Machine-learning estimates for known or invented materials.

ML-HSE06 predicts that rhombohedral magnesium aluminum selenide (Mg3Al2Se6) (space group R-3m, No. 166) has an estimated Eg of 2.13 eV.
ML-HSE06 gives orthorhombic neodymium titanium oxide (Nd2TiO5) (space group Cmcm, No. 63) (remark: 4f levels left out) an estimated Eg of 4.85 eV.
ML-HSE06+D3 predicts that orthorhombic Ge3Sb2O9 (space group Cmc2_1, No. 36) has an estimated Eg of 4.51 eV.
ML-GW (G0W0 from HSE06) gives BaMo6O12 (space group R-3) an estimated Eg of 2.42 eV.
ML-G0W0 with spin-orbit coupling predicts that YAl3N4 (space group P-43m) has an estimated Eg of 4.15 eV.
ML-HSE06 gives cubic KBaYWO6 (space group F-43m, No. 216) an estimated Eg of 3.90 eV.
ML-HSE06 predicts that rhombohedral (NO)F·3HF (space group R3, No. 146) has an estimated Eg of 5.42 eV.
ML-HSE06 predicts that triclinic intermetallic CaAg2Al9 (space group P-1, No. 2) has an estimated Eg of 0.00 eV.